According to ML-r2SCAN, a-SiCN:H (64 at.% Si, 19 at.% C, 7 at.% N and 10 at.% H, ρ = 1.890 g/cm³) (remark: a learned potential made the glass) has a zero-frequency dielectric constant of 11.9.
At the ML-r2SCAN level, a-Si₂₀.₂Y₈.₇Zr₅.₉O₆₅.₂ (remark: a learned potential made the glass) shows a zero-frequency dielectric constant of 9.4.
At the ML-r2SCAN level, a-Hf–Ta–O–N (22 at.% Hf, 12.4 at.% Ta, 47.3 at.% O and 18.4 at.% N) (remark: a learned potential made the glass) shows a zero-frequency dielectric constant of 23.1.
At the ML-r2SCAN level, amorphous Co92Si8 oxide (remark: a learned potential made the glass) shows a zero-frequency dielectric constant of 12.6.
According to ML-r2SCAN, amorphous Zr55Ta45 oxide (remark: a learned potential made the glass) has a zero-frequency dielectric constant of 21.6.
At the ML-r2SCAN level, amorphous Nb57Al33Si10 oxide (remark: a learned potential made the glass) shows a zero-frequency dielectric constant of 13.8.
According to ML-r2SCAN, amorphous Al41Si27La21Zr11 oxide (remark: a learned potential made the glass) has a zero-frequency dielectric constant of 11.7.
At the ML-r2SCAN level, a-InSbTe (atomic ratio In:Sb:Te = 7:8:85) (remark: a learned potential made the glass) shows a zero-frequency dielectric constant of 40.0.